| crystal | space group | system | theory | remark | result |
|---|---|---|---|---|---|
| Sr5Hf3 | P4/ncc | (001) surface | ML-r2SCAN | - | specific surface energy 0.4 J m⁻² |
| CaInSi | I212121, #24 | - | ML-r²SCAN+rVV10 | - | K_0 53 GPa |
| LiIn2 | Immm, #71 | vacancy-mediated indium self-diffusion, path: the easiest | ML-r²SCAN on a learned potential's paths | - | activation energy for migration 0.3 eV |
| ScWO4 | C2/m, #12 | scandium diffusing interstitially, ion charge: 3, path: the easiest | ML-HSE06 on a learned potential's paths | - | activation energy for migration 1.0 eV |
| Gd3Ti10Cr3Te6P6O10 | P4mm, #99 | - | ML-HSE06 | - | predicted band gap E_g 0.0 eV |
| Sr3Y2Ge3O12 | Ia-3d, #230 | (110) facet | ML-r2SCAN | - | specific surface energy 1.5 J m⁻² |
| YBiPdPtS2 | P213, #198 | - | ML-r2SCAN | - | intraband plasma frequency 1.1 eV |
| amorphous Si0.8Er0.2O1.63N0.18/4H-SiC heterojunction | - | - | ML-r²SCAN with hybrid band edges | a learned potential made the glass; this method failed a lab check; 4f levels left out | conduction band offset (CBO, Si0.8Er0.2O1.63N0.18 relative to 4H-SiC) 2.3 eV |
| CuSi2InS4 | I-42m, #121 | - | ML-r2SCAN | - | formation energy per atom -0.5 eV/atom |
| non-crystalline Ge10In55W35 | - | - | ML-r²SCAN+rVV10 | a learned potential made the glass | elastic modulus 72 GPa |
| Rb3KTl2H6 | P-3m1, #164 | (01-12) facet | ML-r2SCAN | - | specific surface energy 0.2 J m⁻² |
| LiGaS2 | I-42d, #122 | - | ML-HSE06 | - | formation energy per atom -1.2 eV/atom |
| Ac4Cd5In3 | P3m1, #156 | - | ML-r2SCAN | - | shear elastic modulus 28 GPa |
| Ti6TeRh2N | P2/m, #10 | - | ML-r2SCAN | - | shear elastic modulus 62 GPa |
| Si1−xGex (x = 0.71875)–Si1−xGex (x = 0.28125) heterointerface, (001) orientation, at the in-plane lattice constant of In0.5Al0.5P | - | - | ML-HSE06 + SOC | this method failed a lab check | band offset VBM(Si0.28125Ge0.71875) − VBM(Si0.71875Ge0.28125) 0.3 eV |
| Cr7ZrO12 | P1 | - | ML-r²SCAN+U | - | electron band mass 4 m_0 |
| PbIn2Cl4 | Pbam | - | ML-r²SCAN+rVV10 | - | hole effective mass m_p* 0.7 m_0 |
| Au(111) on Ti-ended Ti2AlC(0001) (211 MAX structure) | - | - | ML-r²SCAN+rVV10 | this method failed a lab check | W_sep 4.4 J m⁻² |
| amorphous Co82Si18 oxide | - | - | ML-r²SCAN+rVV10 | a learned potential made the glass | formation energy per atom -1.9 eV/atom |
| monolayer ZrSe2 on Td-MoTe2 | - | - | ML-r²SCAN+rVV10 | - | unrelaxed work of separation W_sep 0.3 J m⁻² |
| PdS | P42/m, #84 | phosphorus atom occupying a sulfur lattice site | ML-r²SCAN with HSE06 band edges | further charges may be stable | (0/−) charge transition level above the VBM 0.6 eV |
| HfGeO2 | Pmma | - | ML-r²SCAN+U | - | formation energy per atom -2.6 eV/atom |
| Ta3Ru | Pm-3n, #223 | - | ML-r2SCAN | - | electrical resistivity at 300 K 27 uOhm cm |
| RuTaN2 | P-62c, #190 | - | ML-r2SCAN | - | shear elastic modulus 149 GPa |
| α-Ga2O3 (11-20)–Cu interface | - | - | ML-r²SCAN with HSE06 band edges | this method failed a lab check | electron injection barrier 1.1 eV |
| Ba2CrNbO6 | C2/m | Ba migration by the interstitial mechanism, charge: 2, path: the easiest | ML-HSE06 on a learned potential's paths | - | activation energy for migration 0.9 eV |
| In0.5Al0.125Ga0.375Sb–In0.125Al0.875As0.375Sb0.625 heterointerface, (001) orientation, at the in-plane lattice constant of GaSb | - | - | ML-HSE06 + SOC | this method failed a lab check | band offset VBM(In0.5Al0.125Ga0.375Sb) − VBM(In0.125Al0.875As0.375Sb0.625) 0.6 eV |
| Mg2CdO3 | Immm, #71 | (001) facet | an ML model of the study of adsorption in HSE06+D4 (starting from r²SCAN's structures) | - | adsorption energy E_ads of H2O calculated using HSE06 with the D4 dispersion correction -0.7 eV |
| HfScCoNi | Fm-3m, #225 | - | ML-r2SCAN | - | predicted band gap E_g 0.0 eV |
| Sr3Cu2Si2 | C2/m, #12 | - | ML-r2SCAN | - | intraband plasma frequency 2.7 eV |
| PrH2 (111) on SrSe (100) | - | - | ML-r²SCAN+rVV10 | this method failed a lab check | W_sep 0.6 J m⁻² |
| V5P4 | I4/m, #87 | vacancy-mediated vanadium self-diffusion, path: the easiest | ML-r²SCAN on a learned potential's paths | - | activation energy for migration 2.5 eV |